Machine-learning estimates, not calculations

Formula, Theory, Work of separation W_sep [J m-2]
ZrRu(111) (Pm-3m)/NbIr(110) (P4/mmm) stack, ML-predicted r2SCAN+rVV10, 4.96
TiRu(110) (Pm-3m)/Cu6Sn5(001) (C2/c) stack, ML-predicted r2SCAN+rVV10, 3.01